# Neural-network predictions (not first-principles results)

With ML-GGA-PBEsol, we obtain for Sn12In17 (I-43m, No. 217) a ρ(300 K) of 61 uOhm cm. Calculations on the interface of Al0.1875Ga0.8125Sb with In0.8125Ga0.1875As0.6875P0.3125 on a (001) In0.875Al0.125As substrate with ML-HSE06+SOC (remark: this method failed a lab check) yield a CBO (In0.8125Ga0.1875As0.6875P0.3125 − Al0.1875Ga0.8125Sb) of -0.94 eV. Calculations on the cubic TiRu (110)/cubic BaSnO3 (100) interface, fit 2 with ML-r²SCAN+rVV10 with HSE06 band edges (remark: this method failed a lab check) yield a barrier height Φ_Bn of -0.70 eV. Calculations on Ca2(PO4)I (P21/c) with ML-r²SCAN yield a static dielectric constant κ of 8.6. Calculations on P63/mmc C(0001) on P63/mmc Mn(0001) with ML-r²SCAN+rVV10 (remark: this method failed a lab check) yield a work of interfacial separation of 0.91 J m-2. Calculations on Al on the Si site in LaKSi (Pnma, No. 62) with ML-r²SCAN with HSE06 band edges (remark: further charges may be stable) yield an acceptor level (0/-) above E_v of 0.57 eV. Calculations on olivine ZnYb2S4 with ML-r²SCAN yield an estimated E_gap of 0.03 eV. Calculations on Mg7Cu3Pt4 (Cmmm) with ML-r²SCAN yield an estimated E_gap of 0.00 eV.